Calculated results with some random noise added

We ran approximate HSE06 on a vacancy–silicon defect pair (V_O–Si_Hf) in monoclinic hafnium dioxide and found that its (-1/-2) level relative to the valence band maximum is 5.34 eV.

When a germanium–boron defect pair (Ge_C–B_C) in diamond (carbon) is calculated with approximate HSE06, the (+1/0) level relative to the valence band maximum is 0.41 eV.